According to ML-DFT (r2SCAN), Hf2TaN in R-3m has a K_0 of 189 GPa.

According to ML-DFT (r2SCAN), Cs2PaW3O12 in R-3m has a K_0 of 130 GPa.

According to ML-r²SCAN+rVV10, Ac2Ru in I4/mmm has a K_0 of 36.9 GPa.

At the ML-DFT (r2SCAN) level, CaEu2Sc3O9 in Cmm2 shows a K_0 of 159 GPa.

According to ML-DFT (r2SCAN), InOF in P21/c has a K_0 of 128 GPa.

According to ML-r²SCAN+rVV10, NdTiBi3 in Pbcm has a K_0 of 67 GPa.

According to ML-DFT (r2SCAN), Na2MgZnP2 in P3m1 has a K_0 of 47.2 GPa.

According to ML-r²SCAN+D4, Bi6PoTe2 in P-3m1 has a K_0 of 31.5 GPa.